# Properties predicted by machine learning for possibly hypothetical materials

We ran ML-HSE06 + spin-orbit coupling on In0.3125Ga0.6875N/Al0.6875Ga0.3125N on ZnO(0001) (remark: this method failed a lab check) and found that its valence-band offset (In0.3125Ga0.6875N minus Al0.6875Ga0.3125N) is 0.6 eV. When Pnma Co2Si(001) on Pnma TiSi(001) is calculated with ML-r²SCAN+rVV10 (remark: this method failed a lab check), the interfacial work of separation is 3.8 J/m². When In(ZrO3)Br [P21/c] is calculated with ML-r²SCAN+rVV10, the electron effective mass m* is 0.6 m_e. We ran ML-r²SCAN with hybrid band edges on amorphous Al0.5La0.5S1.29N0.14 on GaN (remark: a learned potential made the glass; this method failed a lab check) and found that its conduction-band offset (Al0.5La0.5S1.29N0.14 minus GaN) is 1.4 eV. When a Pd3Sn/H-terminated diamond(100) stack is calculated with ML-r²SCAN with HSE06 band edges (remark: this method failed a lab check), the n-type barrier height is 4.9 eV. We ran ML-r²SCAN with HSE06's shift on amorphous SiO2-CaO-ZrO2 (21 mol% CaO and 7 mol% ZrO2, balance SiO2) (remark: a learned potential made the glass; this method failed a lab check) and found that its estimated optical gap E_opt from Tauc extrapolation is 6.0 eV. We ran ML-r²SCAN+rVV10 on the Os(0001)/TaC(110) interface (remark: this method failed a lab check) and found that its interfacial work of separation is 5.3 J/m². We ran ML-r2SCAN meta-GGA on monoclinic Ba4BiRu3O12 [Cm, #8] and found that its formation energy per atom is -2.0 eV per atom.